Neural-network predictions for materials that may not exist (not calculations).

According to ML-r²SCAN+rVV10, glassy La₃₄C₃₃B₂₄N₉ (density 2.683 g/cm³) (remark: a learned potential made the glass) has an elastic modulus of 132 GPa.